CdZn₁₅Mn₈O₄₀ (P1) by ML-hybrid DFT (HSE06) → estimated band gap 1.18 eV